SrPoWO6 [P-31c], Sr migration by the vacancy mechanism, charge: 2, path: the easiest / ML-HSE06 on a learned potential's paths / migration energy barrier: 2.22 eV
Ga2SbAs [P-4m2], Ga migration by the interstitial mechanism, charge: 3, path: the easiest / ML-r2SCAN+rVV10 on a learned potential's paths / migration energy barrier: 0.59 eV
SrPd2O5 [P-1], Sr migration by the vacancy mechanism, charge: 2, path: the easiest / ML-HSE06 on a learned potential's paths / migration energy barrier: 2.11 eV
SnMgO3 [R-3, no. 148], vacancy-mediated magnesium self-diffusion, ion charge: 2, path: the easiest / ML-r2SCAN on a learned potential's paths / migration energy barrier: 1.99 eV
MoMgO4 [I4_1/a, no. 88], magnesium diffusing interstitially, ion charge: 2, path: the easiest / ML-HSE06 on a learned potential's paths / migration energy barrier: 0.72 eV
NaMn3N [P3m1, no. 156], vacancy-mediated manganese self-diffusion, path: the easiest / ML-r2SCAN on a learned potential's paths / migration energy barrier: 0.90 eV
K2AsP2 [Fmmm, no. 69], arsenic diffusing interstitially, ion charge: 3, path: the easiest / ML-HSE06 on a learned potential's paths / migration energy barrier: 0.44 eV
GeSe [Pnma, no. 62], vacancy-mediated germanium self-diffusion, ion charge: 2, path: the easiest / ML-r2SCAN+rVV10 on a learned potential's paths / migration energy barrier: 0.90 eV
Ca2C7O16 [R-3, no. 148], vacancy-mediated calcium self-diffusion, ion charge: 2, path: the easiest / ML-HSE06 on a learned potential's paths / migration energy barrier: 1.51 eV
BrGaS [P2_13, no. 198], vacancy-mediated sulfur self-diffusion, ion charge: -2, path: the easiest / ML-HSE06 on a learned potential's paths / migration energy barrier: 0.89 eV
Mg2OSe [P-4m2, no. 115], vacancy-mediated magnesium self-diffusion, ion charge: 2, path: the easiest / ML-r2SCAN+rVV10 on a learned potential's paths / migration energy barrier: 0.70 eV
SnPt6Nb [P4/mmm, no. 123], tin diffusing interstitially, path: the easiest / ML-r2SCAN on a learned potential's paths / migration energy barrier: 1.09 eV
Ca3Nb2O8 [Cmce], Ca migration by the vacancy mechanism, charge: 2, path: the easiest / ML-r2SCAN on a learned potential's paths / migration energy barrier: 1.17 eV
ZnCdSrSb2 [P3m1, no. 156], strontium diffusing interstitially, ion charge: 3, path: the easiest / ML-r2SCAN on a learned potential's paths / migration energy barrier: 0.93 eV
InMg2NaTe4 [I-42m, no. 121], vacancy-mediated indium self-diffusion, ion charge: 1, path: the easiest / ML-r2SCAN on a learned potential's paths / migration energy barrier: 0.98 eV
Hf3Ge [Pm-3n, no. 223], vacancy-mediated hafnium self-diffusion, path: the easiest / ML-r2SCAN on a learned potential's paths / migration energy barrier: 0.58 eV